Surrogate-model predictions

{"formula": "bcc lithium (110) with a tetragonal copper dialuminide (101) overlayer", "xc": "estimated r²SCAN+rVV10", "interfacial work of separation [J m⁻²]": 1.8}
{"formula": "P63/mmc Cd(0001) on Fd-3m Bi2Ru2O7(110)", "xc": "estimated r²SCAN+rVV10", "interfacial work of separation [J m⁻²]": 1.1}
{"formula": "cubic rubidium calcium fluoride (100) with a tetragonal dititanium nitride (110) overlayer", "xc": "estimated r²SCAN+rVV10", "remark": "this method failed a lab check: work of separation", "interfacial work of separation [J m⁻²]": 0.9}
{"formula": "film of magnesium (0001) on N-terminated ε-Fe2N-type ditantalum nitride (−12−11)", "xc": "estimated r²SCAN+rVV10", "remark": "this method has passed no lab check, and failed one on pairs that react", "interfacial work of separation [J m⁻²]": 2.5}
{"formula": "stannite silver zinc tin sulfide (001) with a cubic copper(I) chloride (110) overlayer", "xc": "estimated r²SCAN+rVV10", "interfacial work of separation [J m⁻²]": 0.3}
{"formula": "bcc niobium (110) with a cubic tantalum nitride (100) overlayer", "xc": "estimated r²SCAN+rVV10", "interfacial work of separation [J m⁻²]": 3.4}
{"formula": "cubic potassium chloride (100) with a tetragonal BaCu2O2 (001) overlayer", "xc": "estimated r²SCAN+rVV10", "interfacial work of separation [J m⁻²]": 0.4}
{"formula": "cubic SiGe (110) with a tetragonal yttrium disilicide (103) overlayer", "xc": "estimated r²SCAN+rVV10", "remark": "this method failed a lab check: work of separation", "interfacial work of separation [J m⁻²]": 1.7}